Machine-learning estimates, not calculations

Task: estimate the ML-HSE06 result for Li on Al's site next to Y on Al's site in alpha-Al2O3 (space group R-3c) (remark: shallow levels aren't counted).
Answer: position of the 0/-1 level above the VBM 1.4 eV

Q: What does estimated HSE06 give for Al on Hf's site next to Sr on Hf's site in monoclinic HfO2?
A: The neutral binding energy is 1.73 eV.